We used a machine-learned model to estimate what the named method would give for every value below; these are not calculations or measurements. Some random noise has been added.

We consider Zn on the Ge sublattice at the interface between Pd2Si and Ge(111) (remark: an idealized interface), for which the estimated r2SCAN segregation energy per dopant atom is -1.3 eV.
As for an extra Al atom between lattice sites placed at the LaGa2-on-Ge(001) interface (remark: an idealized interface), the segregation energy (energy change on moving the dopant from inside the semiconductor to its most stable interface site) with estimated r2SCAN comes out at about -2.2 eV.
For a single Ti interstitial at an interface site in the YGa2/Si(111) stack (remark: an idealized interface), the segregation energy (minimum dopant energy over interface sites minus its energy within the semiconductor) at the estimated r2SCAN level of theory is about -1.2 eV.
Modelling the amorphous In0.8Nb0.2O1.7/Si(001) heterointerface hosting an extra O atom between lattice sites (remark: an idealized interface; a learned potential made the glass) with estimated r2SCAN, one finds that the segregation energy per atom (most stable interface position minus a position inside the semiconductor) is -1.82 eV.
With exchange and correlation described by estimated r2SCAN, the segregation energy (energy change on moving the dopant from inside the semiconductor to its most stable interface site) for As on the Si sublattice placed at the Mg-on-SiGe(001) interface (remark: an idealized interface) is -3.30 eV.
Using estimated r2SCAN, we find that the segregation energy (energy change on moving the dopant from inside the semiconductor to its most stable interface site) for substitutional Be on the Si site in the interfacial region of amorphous Si0.9Ge0.1O2/Si(001) (remark: an idealized interface; a learned potential made the glass) is -0.9 eV.
Our estimated r2SCAN estimate of the segregation energy for an interstitial Mo atom placed at the Ru2Si-on-SiGe(001) interface (remark: an idealized interface) is about -1.99 eV.
